Approximate values from a learned model for possibly hypothetical materials (not calculations)

[ML-DFT (r2SCAN)] AuC2CoPtY2 (P4/mmm, no. 123): ΔHf = -0.53 eV atom⁻¹
[ML-r2SCAN+rVV10] Y5Sn3P (P63/mcm): ΔHf = -1.13 eV atom⁻¹
[ML-DFT (r2SCAN)] Cu5Ni7Pd2RhTa (P4/mmm, no. 123): ΔHf = -0.06 eV atom⁻¹
[ML-r2SCAN+rVV10] BiRb3Te3 (C2/c, no. 15): ΔHf = -0.93 eV atom⁻¹
[ML-DFT (r2SCAN)] GaIr2Tb2 (C2/c, no. 15): ΔHf = -0.96 eV atom⁻¹
[ML-r2SCAN+rVV10] dipotassium hexachlororuthenate (C2/m, no. 12): ΔHf = -1.52 eV atom⁻¹
[ML-DFT (r2SCAN)] CrMn3Ni12 (P4/mmm): ΔHf = -0.13 eV atom⁻¹
[ML-hybrid DFT (HSE06)] Dy2O5Te (Cmcm, no. 63): ΔHf = -2.66 eV atom⁻¹
[ML-r2SCAN+rVV10] AgAuB2Se4 (I-4): ΔHf = -0.04 eV atom⁻¹
[ML-rev-vdW-DF2] Al4GaP5S2Zn2 (P3m1, no. 156): ΔHf = -0.64 eV atom⁻¹
[ML-DFT (r2SCAN)] MnSb2Si2Ta (P4mm, no. 99): ΔHf = -0.14 eV atom⁻¹
[ML-HSEsol] Mn5Si4O14 (Iba2): ΔHf = -2.50 eV atom⁻¹
[ML-DFT (r2SCAN)] CI3Pt2 (Ibam, no. 72): ΔHf = 0.03 eV atom⁻¹
[ML-DFT (r2SCAN)] Ag2BaGe (Cmc2_1, no. 36): ΔHf = -0.34 eV atom⁻¹
[ML-DFT (r2SCAN)] Sr3MgNb2O9 (Cm): ΔHf = -3.20 eV atom⁻¹
[ML-DFT (r2SCAN)] Al2CaPd3Rh2Sc (F-43m, no. 216): ΔHf = -0.83 eV atom⁻¹
[ML-r2SCAN+U] Sr2TiMnO5 (Cmc21): ΔHf = -3.00 eV atom⁻¹
[ML-DFT (r2SCAN)] SeZr2 (P4/nmm, no. 129): ΔHf = -1.01 eV atom⁻¹
[ML-DFT (r2SCAN)] CrHf2Ru (Fm-3m, no. 225): ΔHf = -0.35 eV atom⁻¹
[ML-DFT (r2SCAN)] MgO6Sr2Te (R-3m, no. 166): ΔHf = -2.48 eV atom⁻¹
[ML-DFT (r2SCAN)] As6MoTa4Ti (P-6m2, no. 187): ΔHf = -0.63 eV atom⁻¹
[ML-DFT (r2SCAN)] Pd3Sr2Zn4 (I4/mmm, no. 139): ΔHf = -0.51 eV atom⁻¹
[ML-DFT (r2SCAN)] Al7C8Hf8Zn (P6_3/mmc, no. 194): ΔHf = -0.70 eV atom⁻¹
[ML-DFT (r2SCAN)] Sc2IrGe2 (C2/m): ΔHf = -0.96 eV atom⁻¹